Calculated results with some random noise added

At the approximate HSE06 level, F on O's site next to Si on Ga's site in beta-Ga2O3 (C2/m) (remark: F_O–Si_Ga(0) has rearranged away from the named sites; at or just beyond a band edge in HSE06) shows a location of ε(+2/0) above the valence band edge of 4.3 eV.